Neural-network predictions.

| Compound | Space group | Case | Theory | E_vac − E_F [eV] |
|---|---|---|---|---|
| VNb3C4 | R-3m | (01-15) surface | ML-GGA-PBEsol | 3.85 |